Estimated by a model fitted to DFT

As at a Ge site next to a F atom occupying a Ge site in germanium was studied in surrogate HSE06, where its binding energy (attraction positive) for As_Ge(+1) + F_Ge(0) → As_Ge–F_Ge(+1) equals 1.07 eV. The first-neighbour pair formed by an interstitial K atom and substitutional Mg on the Ge site in quartz-type GeO2 was studied in estimated HSE06, where its equilibrium binding energy at the host's own trapped hole's level equals -0.11 eV. A single O vacancy directly beside one Fe atom in an interstitial position in Hf0.5Zr0.5O2 in hafnia's polar orthorhombic form, with Hf and Zr in alternate (001) planes was studied in ML-HSE06, where its fixed-charge binding energy for v_O(+2) + Fe_i(+3) → v_O–Fe_i(+5) equals -0.49 eV. Within ML-HSE06, Ca on Si's site next to Ga on Si's site in α-quartz SiO2 is found to have a binding energy at E_F = the valence band's top of 1.39 eV. Within surrogate HSE06, a nearest-neighbor pair of a Mn atom at an interstitial site and Sb substituting for La in rhombohedral LaAlO3 is found to have a binding energy evaluated at the conduction band's bottom of 1.32 eV. Within ML-estimated HSE06, substitutional C on the N site adjacent to a single Mn atom replacing Al in wurtzite AlN is found to have an energy lowering upon pairing, C_N(-1) + Mn_Al(0) → C_N–Mn_Al(-1) of 0.71 eV. A complex of a Br_N substitution and Sb at a Ga site in α-GaN was studied in ML-predicted HSE06, where its binding energy evaluated at the valence band's top equals -1.97 eV. Within ML-HSE06, Ag on the Y sublattice and N at a site normally held by O side by side in cubic Y2O3 is found to have an energy released by the reaction Ag_Y(-2) + N_O(0) → Ag_Y–N_O(-2) of 0.61 eV.